Machine-learning estimates, not calculations

compound & space group & case & functional & remark & result \\
\hline
Al2O3 & C2/m & vacancy-mediated Cd_Al (V_Al partner) in charge state -4, θ-phase & surrogate r2SCAN & - & rate-limiting migration barrier 2.39 eV \\
α-quartz SiO2 & - & Ga on Si's site next to interstitial H & estimated HSE06 & shallow levels aren't counted & distance of the +1/0 level below the conduction band 7.55 eV \\
3C-SiC & - & K on the C sublattice adjacent to Al occupying one Si site & surrogate HSE06 & - & fixed-charge binding energy for Al_Si(-1) + K_C(+1) → Al_Si–K_C(0) 1.17 eV \\
TiO2 & - & interstitial In carrying total charge +1, rutile & estimated r2SCAN & - & migration enthalpy 1.11 eV \\